Machine-learning estimates, not calculations

| crystal | theory | remark | work of separation [J/m2] |
|---|---|---|---|
| Pd₃P₂S₈(0001) [P3̄m1] covered by Ir₄Si₅(001) [P2₁/m] | ML-estimated r2SCAN+rVV10 | this method failed a lab check: work of separation | 0.8 |
| Cs(110) [Im3̄m] covered by W₂B(101) [I4/mcm] | ML-estimated r2SCAN+rVV10 | - | 1 |
| R3m BaTiO3(11-20) on Pbam PbZrO3(001) | ML-estimated r2SCAN+rVV10 | - | 1.2 |
| La₂O₂Se(0001) [P3̄m1] covered by Ni(100) [Fm3̄m] | ML-estimated r2SCAN+rVV10 | this method failed a lab check: work of separation | 1.5 |
| Hf₃Ge₂(100) [P4/mbm] covered by Al(100) [Fm3̄m] | ML-estimated r2SCAN+rVV10 | - | 2.9 |
| Ca₂SnO₄(101) [Pbam] covered by MoP(101̄0) [P6̄m2] | ML-estimated r2SCAN+rVV10 | this method failed a lab check: work of separation | 1.1 |
| C2/m TaAs2(20-1) on Pm-3m FeCo(110) | ML-estimated r2SCAN+rVV10 | - | 3.1 |
| LiI(110) [Fm3̄m] covered by Hf(101̄0) [P6₃/mmc] | ML-estimated r2SCAN+rVV10 | this method failed a lab check: work of separation | 0.9 |
| AgScO₂(011̄2) [R3̄m] covered by BaHBr(001) [P4/nmm] | ML-estimated r2SCAN+rVV10 | - | 0.4 |
| TiIr₃(111) [Pm3̄m] covered by Ir(110) [Fm3̄m] | ML-estimated r2SCAN+rVV10 | - | 5.3 |
| NiGe(101) [Pnma] covered by ThIr₅(101̄0) [P6/mmm] | ML-estimated r2SCAN+rVV10 | - | 3.6 |
| SrP(101̄0) [P6̄2m] covered by ZrC(100) [Fm3̄m] | ML-estimated r2SCAN+rVV10 | this method failed a lab check: work of separation | 1.2 |
| I4/m Ti5Se4(100) on Pa-3 PdAs2(110) | ML-estimated r2SCAN+rVV10 | - | 1.1 |
| CaF₂(110) [Fm3̄m] covered by Hf(101̄1) [P6₃/mmc] | ML-estimated r2SCAN+rVV10 | this method failed a lab check: work of separation | 1 |
| Au₂O₃(010) [Fdd2] covered by RbAu(100) [Pm3̄m] | ML-estimated r2SCAN+rVV10 | - | 1.9 |
| KI(100) [Fm3̄m] covered by MgTe₂(100) [Pa3̄] | ML-estimated r2SCAN+rVV10 | - | 0.3 |
| AlGaAs₂(112) [P4̄m2] [zincblende (110)] covered by Cu₂SiSe₃(010) [Cc] | ML-estimated r2SCAN+rVV10 | - | 1.5 |
| NiSi(001) [Pnma] covered by TiW(100) [Fd3̄m] [bcc (100)] | ML-estimated r2SCAN+rVV10 | - | 4.4 |
| LuPd(110) [Pm3̄m] covered by ZrSi₂(010) [Cmcm] | ML-estimated r2SCAN+rVV10 | - | 3.2 |
| Ca₃AsN(100) [Pnma] covered by LaCuO₃(101̄4) [R3̄c] | ML-estimated r2SCAN+rVV10 | this method failed a lab check: work of separation | 1.6 |
| Hf(0001) on a TaSi₂(112̄1) substrate | ML-estimated r2SCAN+rVV10 | this method has passed no lab check, and failed one on pairs that react | 4.5 |
| BaZrO₃(100) [Pm3̄m] covered by BaH₂(001) [Pnma] | ML-estimated r2SCAN+rVV10 | - | 1.2 |
| F-43m CdTe(100) on Fm-3m CdF2(111) | ML-estimated r2SCAN+rVV10 | - | 0.4 |
| Cu3Au(111) on K-ended KMgF3(001) (cubic perovskite structure) | ML-estimated r2SCAN+rVV10 | this method failed a lab check: a work of adhesion's change between two substrates | 0.3 |
| SiC(110) [F4̄3m] covered by HoTe(100) [Fm3̄m] | ML-estimated r2SCAN+rVV10 | this method failed a lab check: work of separation | 1.7 |
| RbErO₂(101̄4) [R3̄m] covered by YTaO₄(010) [P2/c] | ML-estimated r2SCAN+rVV10 | - | 1 |
| Mg₂V₂O₇(001) [P1̄] covered by RuAl(110) [Pm3̄m] | ML-estimated r2SCAN+rVV10 | this method failed a lab check: work of separation | 1.3 |
| NaInS₂(101̄4) [R3̄m] covered by CaGeN₂(001) [I4̄2d] | ML-estimated r2SCAN+rVV10 | - | 1.1 |
| CdTe(110) [F4̄3m] covered by YSi₂(101) [I4₁/amd] | ML-estimated r2SCAN+rVV10 | this method failed a lab check: work of separation | 1.1 |
| Ca₂SnO₄(010) [Pbam] covered by AgScO₂(0001) [R3̄m] | ML-estimated r2SCAN+rVV10 | - | 2.1 |
| BaTiF₆(101̄0) [R3̄m] covered by Mo₅Ge₃(110) [I4/mcm] | ML-estimated r2SCAN+rVV10 | this method failed a lab check: work of separation | 0.7 |
| Pm-3n V3Si(100) on Pm-3m NdCd(100) | ML-estimated r2SCAN+rVV10 | - | 3 |